Estimates, from a fitted model

For each compound: ML-estimated forbidden gap [eV]; ML-estimated thermal conductivity [W/(m K)]; ML-estimated highest phonon frequency [cm⁻¹]; ML-estimated enthalpy of formation from the elements [eV/at.]; ML-estimated average volume per atom [Å³]
S0.8Sb0.2: 1.92 1.7 455 -0.14 25.0
P0.88Au0.12 [Cmce, no. 64]: 0.71 5.3 527 -0.05 19.72
Sr0.9Eu0.1SnO3 [I4/mcm]: 4.04 3.3 752 -2.63 13.31
Li2V2Se3O12: 2.63 1.7 974 -1.69 12.66
KBi3O5 [P212121, no. 19]: 2.78 1.3 639 -1.37 18.22
H0.5ZrPb1.75S3.6O0.4: 1.75 0.73 929 -1.08 22.0
Cs2LiPSe4: 2.46 0.60 519 -1.06 33.0
RbH2(ClO3)3: 7.87 1.2 1704 -0.50 14.56
Cs2PbI4Br2: 1.68 0.27 163 -1.15 43.2
Rb2Ti0.94Zn0.06Cu2S4: 2.17 1.2 421 -1.18 22.9
SrSn0.94Al0.06O3: 4.34 4.1 778 -2.63 12.96
NbRu0.95Pt0.05O4: 0.91 5.2 806 -2.07 11.09
Co0.1Ga1.9O3: 4.24 7.4 774 -2.20 10.54
SrZn(SiO3)2: 6.25 2.9 1073 -3.02 11.88
K2AgBiBr3.64I2.36: 2.16 0.31 180 -1.07 36.4
PdRb2Si2: 1.54 1.5 661 -0.26 30.8